{"compound": "GeS2", "space_group": "P-3m1", "system": "Ni dopant on a Ge site (NiGe)", "method": "ML-r2SCAN+rVV10 with HSE06 band edges", "remark": "further charges may be stable", "transition level ε(0/-) measured from the VBM [eV]": 1.4}